{"compound": "tetragonal BaNb₄O₆ (001) deposited on Pd₂ZrGeO₆ (110) [I4mm] [perovskite (100)]", "method": "ML-r²SCAN+rVV10", "remark": "this method failed a lab check", "work per unit area to separate the interface into two free surfaces [J/m²]": 2.30}
{"compound": "orthorhombic TiSi (210) deposited on cubic CuCl (110)", "method": "ML-r²SCAN+rVV10", "remark": "this method failed a lab check", "work per unit area to separate the interface into two free surfaces [J/m²]": 1.21}
{"compound": "cubic HfW₂ (100) deposited on trigonal Tm₂O₂S (0001)", "method": "ML-r²SCAN+rVV10", "remark": "this method failed a lab check", "work per unit area to separate the interface into two free surfaces [J/m²]": 2.20}
{"compound": "cubic BP (110) deposited on antifluorite K₂S (111)", "method": "ML-r²SCAN+rVV10", "remark": "this method failed a lab check", "work per unit area to separate the interface into two free surfaces [J/m²]": 0.29}
{"compound": "orthorhombic PtGe₂ (101) deposited on monoclinic ScAl₃N₄ (010) [wurtzite (11-20)]", "method": "ML-r²SCAN+rVV10", "remark": "this method failed a lab check", "work per unit area to separate the interface into two free surfaces [J/m²]": 1.61}
{"compound": "cubic TmMg (100) deposited on rhombohedral MgCN₂ (01-12)", "method": "ML-r²SCAN+rVV10", "remark": "this method failed a lab check", "work per unit area to separate the interface into two free surfaces [J/m²]": 0.99}
{"compound": "orthorhombic NiSi (111) deposited on orthorhombic Cu₂SnTe₃ (010)", "method": "ML-r²SCAN+rVV10", "remark": "this method failed a lab check", "work per unit area to separate the interface into two free surfaces [J/m²]": 1.45}
{"compound": "tetragonal NbPd₃ (112) deposited on cubic TaN (100)", "method": "ML-r²SCAN+rVV10", "remark": "this method failed a lab check", "work per unit area to separate the interface into two free surfaces [J/m²]": 3.03}